According to ML-DFT-r2SCAN, FeSi3 on amorphous HfO2 (remark: a learned potential made the glass) has an ideal work of separation with unrelaxed surfaces of 1.6 J/m^2.

At the ML-DFT-r2SCAN level, the InPt/a-HfSiO$_4$ interface (remark: a learned potential made the glass) shows an ideal work of separation with unrelaxed surfaces of 0.5 J/m^2.